Q: What does ML-DFT-r2SCAN give for Ag7Mn (Fm-3m)?
A: The bulk resistivity × electron mean free path is 12.3 ×10⁻¹⁶ Ω m².

Task: estimate the ML-DFT-r2SCAN result for Ba6SnPtAu14 (Cm).
Answer: bulk resistivity × electron mean free path 37.7 ×10⁻¹⁶ Ω m²

Task: estimate the ML-DFT-r2SCAN result for B3Rh9Sn3Ge2 (P-62m).
Answer: bulk resistivity × electron mean free path 30.7 ×10⁻¹⁶ Ω m²

Q: What does ML-DFT-r2SCAN give for Al4Zn2Ag28PtAu2 (P-43m)?
A: The bulk resistivity × electron mean free path is 13.8 ×10⁻¹⁶ Ω m².

Q: What does ML-r²SCAN+U give for Pa2MgSnO6 (P-1)?
A: The bulk resistivity × electron mean free path is 128 ×10⁻¹⁶ Ω m².

Task: estimate the ML-DFT-r2SCAN result for Ga4Rh7Ge6 (Im-3m).
Answer: bulk resistivity × electron mean free path 25.2 ×10⁻¹⁶ Ω m²

Q: What does ML-DFT-r2SCAN give for Zr3Sc3Co7Si3 (R-3m)?
A: The bulk resistivity × electron mean free path is 28.7 ×10⁻¹⁶ Ω m².

Task: estimate the ML-DFT-r2SCAN result for AmBiO4 (Cm).
Answer: bulk resistivity × electron mean free path 119 ×10⁻¹⁶ Ω m²